Surrogate-model predictions for possibly hypothetical materials (not first-principles results).

HfSi3As2H2S4 (P-42m, no. 111) by ML-r2SCAN+rVV10 -> average linear thermal expansivity at room temperature 9.1 10⁻⁶/K